Q: What does ML-r2SCAN shifted to the HSE06 gap give for Ba2AcAlO5 (I4/mcm)?
A: The index of refraction at 589 nm for light polarized perpendicular to the c-axis is 1.9.

Q: What does ML-r2SCAN shifted to the HSE06 gap give for the potassium europium bismuth oxide K3EuBi2O6 (P-3m1, trigonal)?
A: The index of refraction at 589 nm for light polarized perpendicular to the c-axis is 1.9.

Task: estimate the ML-r2SCAN shifted to the HSE06 gap result for RaCa(CO3)F2 (P63/m, hexagonal).
Answer: index of refraction at 589 nm for light polarized perpendicular to the c-axis 1.7

Task: estimate the ML-r2SCAN+rVV10 shifted to the HSE06 gap result for ScInGeBr6 (P312, trigonal).
Answer: index of refraction at 589 nm for light polarized perpendicular to the c-axis 2.3

Task: estimate the ML-r2SCAN shifted to the HSE06 gap result for BaSrYBiO6 (P42/n).
Answer: index of refraction at 589 nm for light polarized perpendicular to the c-axis 2.0

Task: estimate the ML-r2SCAN+U shifted to the HSE06 gap result for the bismuth silver nickel fluoride BiAgNiF6 (P-31c, trigonal).
Answer: index of refraction at 589 nm for light polarized perpendicular to the c-axis 1.7

Q: What does ML-r2SCAN shifted to the HSE06 gap give for the cesium erbium oxide CsErO2 (R-3m, rhombohedral)?
A: The index of refraction at 589 nm for light polarized perpendicular to the c-axis is 2.0.

Q: What does ML-r2SCAN+rVV10 shifted to the HSE06 gap give for the potassium cadmium phosphide K4CdP2 (R-3m, rhombohedral)?
A: The index of refraction at 589 nm for light polarized perpendicular to the c-axis is 2.3.

Q: What does ML-r2SCAN shifted to the HSE06 gap give for Mg5Zr2TiZnNi4Sb8 (I-4)?
A: The index of refraction at 589 nm for light polarized perpendicular to the c-axis is 4.4.

Q: What does ML-r2SCAN shifted to the HSE06 gap give for Tl2Ba(SeO4)2 (R-3m, rhombohedral)?
A: The index of refraction at 589 nm for light polarized perpendicular to the c-axis is 1.9.

Task: estimate the ML-r2SCAN shifted to the HSE06 gap result for RbMnPuO6 (P312).
Answer: index of refraction at 589 nm for light polarized perpendicular to the c-axis 2.4

Q: What does ML-r2SCAN shifted to the HSE06 gap give for HgPdTeO6 (P-31c, trigonal)?
A: The index of refraction at 589 nm for light polarized perpendicular to the c-axis is 2.6.

Task: estimate the ML-r2SCAN+rVV10 shifted to the HSE06 gap result for the potassium lanthanum telluride KLaTe2 (R-3m, rhombohedral).
Answer: index of refraction at 589 nm for light polarized perpendicular to the c-axis 2.8

Q: What does ML-r2SCAN+rVV10 shifted to the HSE06 gap give for Sn2TeH2 (R-3m, rhombohedral)?
A: The index of refraction at 589 nm for light polarized perpendicular to the c-axis is 5.0.

Task: estimate the ML-r2SCAN+U shifted to the HSE06 gap result for the nickel magnesium fluoride NiMgF6 (P-31c, trigonal).
Answer: index of refraction at 589 nm for light polarized perpendicular to the c-axis 1.8

Q: What does ML-r2SCAN shifted to the HSE06 gap give for the barium copper uranium oxide Ba2CuUO6 (I4/m, tetragonal)?
A: The index of refraction at 589 nm for light polarized perpendicular to the c-axis is 2.2.

Q: What does ML-r2SCAN+rVV10 shifted to the HSE06 gap give for the cesium potassium calcium phosphide CsKCa2P2 (P4mm, tetragonal)?
A: The index of refraction at 589 nm for light polarized perpendicular to the c-axis is 2.6.

Task: estimate the ML-r2SCAN+rVV10 shifted to the HSE06 gap result for Sr2TeI2 (R-3m, rhombohedral).
Answer: index of refraction at 589 nm for light polarized perpendicular to the c-axis 2.1

Task: estimate the ML-r2SCAN+rVV10 shifted to the HSE06 gap result for Rb3TlI4 (I4/mmm).
Answer: index of refraction at 589 nm for light polarized perpendicular to the c-axis 1.9

Q: What does ML-r2SCAN+U shifted to the HSE06 gap give for the thallium manganese fluoride Tl4MnF6 (R-3c, rhombohedral)?
A: The index of refraction at 589 nm for light polarized perpendicular to the c-axis is 1.9.

Q: What does ML-r2SCAN shifted to the HSE06 gap give for Cs4IrSe4 (I4/m)?
A: The index of refraction at 589 nm for light polarized perpendicular to the c-axis is 2.5.

Q: What does ML-r2SCAN+U shifted to the HSE06 gap give for Li6RhO5Br (I-4m2, tetragonal)?
A: The index of refraction at 589 nm for light polarized perpendicular to the c-axis is 2.2.

Q: What does ML-r2SCAN shifted to the HSE06 gap give for K2In2P2O (I4/mmm, tetragonal)?
A: The index of refraction at 589 nm for light polarized perpendicular to the c-axis is 3.1.

Task: estimate the ML-r2SCAN+rVV10 shifted to the HSE06 gap result for SrMn2Sb2 (P-3m1).
Answer: index of refraction at 589 nm for light polarized perpendicular to the c-axis 3.9

Task: estimate the ML-r2SCAN+rVV10 shifted to the HSE06 gap result for Si8H16Cu4I4Se4 (P4/n, tetragonal).
Answer: index of refraction at 589 nm for light polarized perpendicular to the c-axis 2.3

Task: estimate the ML-r2SCAN shifted to the HSE06 gap result for neodymium heptatantalate (P-6c2, hexagonal).
Answer: index of refraction at 589 nm for light polarized perpendicular to the c-axis 2.2

Task: estimate the ML-r2SCAN+rVV10 shifted to the HSE06 gap result for K2MgGeTe2O2 (I-42m, tetragonal).
Answer: index of refraction at 589 nm for light polarized perpendicular to the c-axis 2.3

Q: What does ML-r2SCAN+rVV10 shifted to the HSE06 gap give for Ta3TeBr4Cl3 (P3m1, trigonal)?
A: The index of refraction at 589 nm for light polarized perpendicular to the c-axis is 2.4.

Q: What does ML-r2SCAN+rVV10 shifted to the HSE06 gap give for K2AuCl5 (I4mm)?
A: The index of refraction at 589 nm for light polarized perpendicular to the c-axis is 2.0.

Task: estimate the ML-r2SCAN+rVV10 shifted to the HSE06 gap result for the yttrium silver telluride YAgTe2 (R-3m, rhombohedral).
Answer: index of refraction at 589 nm for light polarized perpendicular to the c-axis 3.7

Task: estimate the ML-r2SCAN shifted to the HSE06 gap + spin-orbit coupling result for the thallium ytterbium iodide Tl4YbI6 (R-3c, rhombohedral).
Answer: index of refraction at 589 nm for light polarized perpendicular to the c-axis 2.4

Task: estimate the ML-r2SCAN+rVV10 shifted to the HSE06 gap result for Fr6Ca3LaAg3Bi6 (R-3).
Answer: index of refraction at 589 nm for light polarized perpendicular to the c-axis 4.0